Machine-learned estimates follow: all values approximate what the named method would give, and none is a calculation or measurement. Some random noise has been added.

The ML-r2SCAN+rVV10 data give the relaxed separation work (lower of the values for leaving the impurity on the film or on the substrate) for In (101) in contact with Al-terminated V2AlC (0001) across an interface containing a sheet density of 3.1e14 S atoms per cm² (remark: this method has passed no lab check, and failed one on pairs that react) as 0.94 J/m².
For the Cu (111)-on-MoO2 (010) interface carrying an amount of C equivalent to 3/4 ML (remark: not checked against measurements), ML-r2SCAN meta-GGA gives the work of separation (relaxed, with the impurity staying on whichever surface gives the lower energy) as about 0.1 J/m².
This section concerns rock salt-type TaN (110) coated with Tl (0001), with 1.38 ML of N at the boundary (remark: this method has passed no lab check, and failed one on pairs that react), whose interfacial work of separation (both surfaces relaxed, impurity retained by the one that binds it more strongly) in ML-r2SCAN+rVV10 is 0.6 J/m².
The entry for the Pt3Sn (111)/S-terminated Ti2SC (0001) junction incorporating 8.7e14 atoms/cm² of Mn (remark: this method has passed no lab check, and failed one on pairs that react) records the ML-r2SCAN+rVV10 relaxed work of adhesion as 3.07 J/m².
This section concerns Y2SiO5 (-111) covered first with Cl at an areal density of 5.3 nm^-2 and then with Ni (111) (remark: this method failed a lab check: a work of adhesion's change between two substrates), whose work of separation (relaxed, with the impurity staying on whichever surface gives the lower energy) in ML-r2SCAN+rVV10 is 0.56 J/m².
For Au (001) on VB (111) with 7.6e14 atoms/cm² of Zr where the two meet (remark: not checked against measurements), ML-r2SCAN meta-GGA gives the impurity-modified work of separation as 3.2 J/m².
What does ML-r2SCAN+rVV10 give for the relaxed separation work (lower of the values for leaving the impurity on the film or on the substrate) of Ag (001) on HfC (001) with O at an areal density of 2.8 nm^-2 between them (remark: this method has passed no lab check, and failed one on pairs that react)? about 1.3 J/m².
The value we adopt for the ML-r2SCAN+rVV10 interfacial work of separation of an interface holding H at an areal density of 4.1 nm^-2 between Na (110) and Ru-terminated RuSi (111) (remark: this method has passed no lab check, and failed one on pairs that react) is 1.56 J/m².
Property: film-substrate work of separation (including relaxation, with the impurity remaining on the surface where it is more stable); system: K (110) on GaN (10-10) with 12.6 atoms/nm² of P between them (remark: not checked against measurements); ML-r2SCAN meta-GGA value: about 0.76 J/m².
Applied to a film of Y (0001) on MgO (001) with O at a coverage of 0.88 ML at the interface (remark: not checked against measurements), ML-r2SCAN meta-GGA gives the relaxed separation work (lower of the values for leaving the impurity on the film or on the substrate) as 0.6 J/m².
Using ML-r2SCAN+rVV10, we find that the work of separation after relaxation for the Ru (0001)/MoO2 (100) interface with 2/3 ML of F (remark: this method has passed no lab check, and failed one on pairs that react) is 1.38 J/m².
